Rough figures, taken from calculations and perturbed at random

## zinc-blende SiGe in F-43m, B on Si's site next to P on Ge's site, an ordered alloy
approximate HSE06 results
remark: B_Si–P_Ge(0) can rearrange into a lower defect; B_Si(-1) can rearrange into a lower defect
binding energy for B(Si)⁻ + P(Ge)⁺ → (B(Si)-P(Ge))⁰ (> 0 is attractive): 0.64 eV

## hexagonal BN, Mg-for-B substitution adjacent to a N-on-B antisite defect
approximate HSE06 results
binding energy for Mg(B)⁻ + N(B)⁺ → (Mg(B)-N(B))⁰ (> 0 is attractive): 2.25 eV

## zinc-blende AsGa in F4̄3m, No. 216, As-on-Ga antisite defect adjacent to a Ga vacancy defect
approximate HSE06 results
remark: As_Ga–v_Ga(+1) can rearrange into a lower defect; As_Ga–v_Ga can rearrange into a lower defect; v_Ga can rearrange into a lower defect
binding energy for As(Ga)²⁺ + v(Ga)⁻ → (As(Ga)-v(Ga))⁺ (> 0 is attractive): 0.79 eV

## diamond cubic Si in Fd-3m, Zn on Si's site next to Zn on Si's site
approximate HSE06 results
binding energy for neutral pair from neutral constituents (> 0 is attractive): 1.62 eV

## monoclinic HfO₄Zr in Pc, No. 7, La-for-Zr substitution adjacent to an Y-for-Hf substitution, an ordered alloy
approximate HSE06 results
binding energy for neutral pair from neutral constituents (> 0 is attractive): 1.02 eV

## HfO2 in Pca21, Ti on Hf's site next to interstitial H
approximate HSE06 results
binding energy for Ti(Hf)⁺ + Hᵢ⁺ → (Ti(Hf)-Hᵢ)²⁺ (> 0 is attractive): -0.07 eV

## zinc-blende GaP in F-43m, Si on Ga's site next to Si on Ga's site
approximate HSE06 results
binding energy for Si(Ga)⁺ + Si(Ga)⁺ → (Si(Ga)-Si(Ga))²⁺ (> 0 is attractive): -0.37 eV

## molybdenite (MoS₂) in P6₃/mmc, No. 194, Ti-for-Mo substitution adjacent to a S vacancy defect
approximate HSE06 results
binding energy for Ti(Mo)⁻ + v(S)⁰ → (Ti(Mo)-v(S))⁻ (> 0 is attractive): 0.15 eV

## wurtzite AlN in P6₃mc, No. 186, Ga-for-Al substitution adjacent to an Al vacancy defect
approximate HSE06 results
remark: Ga_Al–v_Al can rearrange into a lower defect; v_Al can rearrange into a lower defect
binding energy for Ga(Al)⁰ + v(Al)²⁻ → (Ga(Al)-v(Al))²⁻ (> 0 is attractive): 0.41 eV

## alpha-quartz GeO2 in P3121, F on O's site next to a vacancy of O
approximate HSE06 results
remark: F_O–v_O(+3) may not be converged
binding energy for Fermi level at the host's own trapped hole's level (> 0 is attractive): -0.47 eV

## monoclinic GaInO₄Zn in P2/m, No. 10, Mg-for-Zn substitution adjacent to a W-for-In substitution, an ordered alloy
approximate HSE06 results
binding energy for Mg(Zn)⁰ + W(In)²⁺ → (Mg(Zn)-W(In))²⁺ (> 0 is attractive): 0.3 eV

## wurtzite GaN in P6₃mc, No. 186, Fe-for-Ga substitution adjacent to a Ga vacancy defect
approximate HSE06 results
binding energy for Fe(Ga)⁰ + v(Ga)⁻ → (Fe(Ga)-v(Ga))⁻ (> 0 is attractive): 0.54 eV

## 4H-CSi, Ti-for-Si substitution adjacent to a C vacancy defect
approximate HSE06 results
binding energy for Ti(Si)⁰ + v(C)⁺ → (Ti(Si)-v(C))⁺ (> 0 is attractive): 1.63 eV

## monoclinic O₂Zr in P2₁/c, No. 14, Al-for-Zr substitution adjacent to interstitial F
approximate HSE06 results
remark: Al_Zr–F_i(0) can rearrange into a lower defect; Al_Zr–F_i can rearrange into a lower defect; the host may rearrange around F_i(0); F_i can rearrange into a lower defect
binding energy for Al(Zr)⁰ + Fᵢ⁰ → (Al(Zr)-Fᵢ)⁰ (> 0 is attractive): 1.99 eV

## β-Ga₂O₃, Ca-for-Ga substitution adjacent to interstitial Li
approximate HSE06 results
binding energy for Ca(Ga)⁰ + Liᵢ⁺ → (Ca(Ga)-Liᵢ)⁺ (> 0 is attractive): 0.32 eV

## alpha-quartz O₂Si in P3₂21, No. 154, Ga-for-Si substitution adjacent to interstitial Na
approximate HSE06 results
binding energy for Ga(Si)⁰ + Naᵢ⁺ → (Ga(Si)-Naᵢ)⁺ (> 0 is attractive): 0.71 eV

## 2H-S₂W in P6₃/mmc, No. 194, N-for-S substitution adjacent to a Nb-for-W substitution
approximate HSE06 results
binding energy for N(S)⁰ + Nb(W)⁻ → (N(S)-Nb(W))⁻ (> 0 is attractive): 0.02 eV

## MgO in Fm-3m, Li on Mg's site next to interstitial H
approximate HSE06 results
binding energy for Li(Mg)⁻ + Hᵢ⁺ → (Li(Mg)-Hᵢ)⁰ (> 0 is attractive): 1.59 eV

## tetragonal SrTiO3 in I4/mcm, La on Sr's site next to a vacancy of O
approximate HSE06 results
remark: sensitive to the host's soft mode; the perfect host can distort, which the reference lacks
binding energy for La(Sr)⁺ + v(O)²⁺ → (La(Sr)-v(O))³⁺ (> 0 is attractive): -0.14 eV

## diamond (C), B at a substitutional site adjacent to Ge at a substitutional site
approximate HSE06 results
binding energy for neutral pair from neutral constituents (> 0 is attractive): 0.61 eV

## CuAu-I ordered As₂GaIn in P4̄m2, No. 115, Sn-for-In substitution adjacent to an As vacancy defect, an ordered alloy
approximate HSE06 results
binding energy for neutral pair from neutral constituents (> 0 is attractive): 0.05 eV

## zinc-blende InP, O-for-P substitution adjacent to a S-for-P substitution
approximate HSE06 results
remark: the host may rearrange around O_P–S_P(0)
binding energy for O(P)⁰ + S(P)⁺ + e⁻ → (O(P)-S(P))⁰ (> 0 is attractive): 0.39 eV

## rhombohedral LaAlO3 in R-3c, F on O's site next to a vacancy of O
approximate HSE06 results
binding energy for Fermi energy at the valence band edge (> 0 is attractive): -0.02 eV

## cubic O₃Y₂, Al-for-Y substitution adjacent to a Zr-for-Y substitution
approximate HSE06 results
binding energy for Al(Y)⁰ + Zr(Y)⁺ → (Al(Y)-Zr(Y))⁺ (> 0 is attractive): 0.17 eV